Surrogate-model predictions

When the complex formed by O-site C and Hf-site Cu in hafnon (HfSiO4) is calculated with ML-predicted hybrid DFT (HSE06), the E_bind for C_O[+2] + Cu_Hf[-2] → (C_O–Cu_Hf)[0] (energy cost of separating the pair) is 4.36 eV. We ran ML-hybrid DFT (HSE06) on the complex formed by Hf-site Cu and Hf-site Sn in monoclinic HfO2 (remark: shallow levels aren't counted) and found that its (-1/-2) CTL above the VBM is 2.02 eV. We ran ML-hybrid DFT (HSE06) on Nb hopping between interstitial positions in ZnSe (neutral charge state) and found that its migration barrier is 1.25 eV. We ran ML-predicted hybrid DFT (HSE06) on the complex formed by Al-site Be and an interstitial Co atom in corundum (Al2O3) and found that its E_bind for Be_Al[0] + Co_i[+3] → (Be_Al–Co_i)[+3] (energy cost of separating the pair) is 1.2 eV.